Machine-learning estimates, not calculations

| Formula | Symmetry | System | Theory | Remark | Result |
|---|---|---|---|---|---|
| 3C-SiC | F-43m | Pt on C's site next to Sr on Si's site | estimated HSE06 | shallow levels aren't counted | (0/-) CTL above the VBM 1.87 eV |
| C (carbon) | Fd-3m, cubic | pair made of an interstitial fluorine atom and substitutional nickel | surrogate HSE06 | - | pairing energy for neutral defects (positive means attraction) 3.33 eV |
| anatase (titanium(IV) oxide) | - | pair made of the oxygen self-interstitial and titanium-site tungsten | surrogate HSE06 | - | pairing energy for EF = Ev + Eg/2 (positive means attraction) 0 eV |
| AlN | P63mc | P migration by the interstitial mechanism, wurtzite, charge +5 | surrogate r2SCAN | - | migration barrier 3.13 eV |
| monoclinic ZrO2 | P21/c | La on Zr's site next to interstitial Fe | ML-predicted HSE06 | shallow levels aren't counted | (0/-) CTL above the VBM 3.9 eV |
| diamond cubic Si | Fd-3m | Pd on Si's site next to Te on Si's site | surrogate HSE06 | shallow levels aren't counted | (2+/+) CTL above the VBM 0.25 eV |
| monoclinic hafnium(IV) oxide | - | pair made of an interstitial carbon atom and hafnium-site silicon | ML-HSE06 | - | pairing energy for n-type limit, EF = Ec (positive means attraction) 0.45 eV |
| bixbyite diindium trioxide | - | pair made of indium-site niobium and indium-site magnesium | ML-HSE06 | - | pairing energy for n-type limit, EF = Ec (positive means attraction) 0.91 eV |
| α-aluminum(III) oxide | R-3c, rhombohedral | pair made of aluminum-site tin and aluminum-site tin | ML-HSE06 | - | pairing energy for Sn(Al)⁻ + Sn(Al)⁺ -> (Sn(Al)–Sn(Al))⁰ (positive means attraction) 0.96 eV |
| GaN (gallium mononitride) | P6_3mc, hexagonal | Nb(i) diffusion, wurtzite, neutral | surrogate r2SCAN | - | migration barrier 1.58 eV |